Surrogate-model predictions

{"formula": "Nb(110) [Im3̄m]/BiTaO₄(010) [Pnna]", "xc": "ML-estimated r2SCAN+rVV10", "remark": "this method failed a lab check: work of separation", "separation work [J/m²]": 1.8}
{"formula": "R-3m Ge4As2Te7(0001) on R3m GeTe(11-20)", "xc": "ML-estimated r2SCAN+rVV10", "separation work [J/m²]": 0.3}
{"formula": "Pnma SrCaSi(001) on P4/mmm K2PdCl4(100)", "xc": "ML-estimated r2SCAN+rVV10", "separation work [J/m²]": 1.1}
{"formula": "YIr₂(110) [Fd3̄m]/Ti₃Ge(110) [I4̄]", "xc": "ML-estimated r2SCAN+rVV10", "separation work [J/m²]": 4.3}